Approximate values: calculated results with some random noise added.

For the Si/amorphous Co0.50Si0.50 interface (sample 1) with Ga in place of Si at site 4 of layer 2 (neighboring atoms: 2 Co and 3 Si), the change in electron Schottky barrier height at the approximate r2SCAN (VASP, relaxed) level of theory is 0.01 eV.
Going by approximate r2SCAN (VASP, relaxed, k points: 4, spin orbit: False), the change in electron Schottky barrier height for Sb_Si at the a-Ti0.50Si0.50/Si contact (plane 5, site 1, 4 Si neighbours, sample 14) should be -0.56 eV.
For the change in electron Schottky barrier height for Sn for Si in the film (site 8, with 8 Ti and 1 Si as neighbours) at a contact of amorphous Ti0.62Si0.38 on Si, sample 2, the approximate HSE06 + spin-orbit coupling value is -0.2 eV.
The change in electron Schottky barrier height that approximate HSE06 (Ansatz, unrelaxed) assigns to a-Ti0.50Si0.50/Si contact sample #4 with Si-site As in the film (site #5, neighbors 7 × Ti, 1 × Si) is about -0.05 eV.
System: sample 1 of the junction between amorphous Ti0.50Si0.50 and the underlying Si with one Sn atom in an interstice of the film (site 1, coordination shell of 1 Ti and 8 Si); functional: approximate r2SCAN (Ansatz, on VASP's structure); change in electron Schottky barrier height: 0.07 eV.
Within approximate HSE06 + spin-orbit coupling, the change in electron Schottky barrier height for the gallium interstitial at site 1, 4-fold coordinated by Ge, in an amorphous Ti0.50Ge0.50 contact layer on germanium (sample 4) comes to -0.24 eV.
The approximate r2SCAN (VASP, relaxed) data give the change in electron Schottky barrier height for an amorphous Ti0.50(Si,Ge)0.50 contact on Si0.5Ge0.5 (sample 4) with the Ge atom at site 3 of layer 1 (coordinated to 4 Ti, 2 Ge and 1 Si) replaced by Se as 0.0 eV.
The change in electron Schottky barrier height obtained with approximate r2SCAN (VASP, relaxed) for the Se-for-Si substitution in layer 3 of a-Ti0.33(Si,Ge)0.67/Si0.5Ge0.5 interface sample 4 (site 1, NN: 3 Ge + 1 Si) is about -0.47 eV.
According to approximate r2SCAN (VASP, relaxed, spin orbit: False), the change in electron Schottky barrier height for indium incorporated on the silicon site surrounded by 1 Ti, 3 Ge and 1 Si (plane 1, site 2) in sample 3 of Si0.5Ge0.5 contacted with amorphous Ti0.33(Si,Ge)0.67 equals 0.38 eV.
Q: What is the approximate r2SCAN (VASP, relaxed) change in electron Schottky barrier height for B_Si at the a-Ti0.50Si0.50/Si contact (plane 4, site 1, 4 Si neighbours, sample 14)? A: about 0.6 eV.
The change in electron Schottky barrier height that approximate r2SCAN (VASP, unrelaxed, k points: 4) assigns to Se_Si at the a-Ni0.50Si0.50/Si contact (plane 2, site 2, 4 Si neighbours, sample 4) is -0.76 eV.
The approximate HSE06 (Ansatz, unrelaxed, k points: 2) change in electron Schottky barrier height for the Si/amorphous Co0.50Si0.50 interface (sample 1) with Ga in place of Si at site 4 of layer 2 (neighboring atoms: 2 Co and 3 Si) is 0.00 eV.
Here the change in electron Schottky barrier height for sample 1 of the junction between amorphous Ti0.50Si0.50 and the underlying Si with one B atom in an interstice of the film (site 3, coordination shell of 1 Ti and 3 Si) is given by approximate HSE06 + spin-orbit coupling as -0.14 eV.
Approximate HSE06 + spin-orbit coupling (Ansatz) change in electron Schottky barrier height for As for Si in plane 4 (site 1, with 1 Ge and 3 Si as neighbours) at a contact of amorphous Ti0.33(Si,Ge)0.67 on Si0.5Ge0.5, sample 4: -0.52 eV.
